Neural-network predictions for known or invented materials:

According to ML-r²SCAN+rVV10, monolayer bismuth oxybromide in contact with molybdenum disilicide (110) has a unrelaxed work of separation of 0.51 J/m².

According to ML-r²SCAN+rVV10, monolayer hafnium disulfide in contact with rhodium ditelluride has a unrelaxed work of separation of 0.26 J/m².

According to ML-r²SCAN+rVV10, monolayer SnSe on HfSiS has a unrelaxed work of separation of 0.38 J/m².

At the ML-r²SCAN+rVV10 level, monolayer α-In$_2$Se$_3$ (octahedral indium down) in contact with antimony(01$\bar{1}$2) shows a unrelaxed work of separation of 0.36 J/m².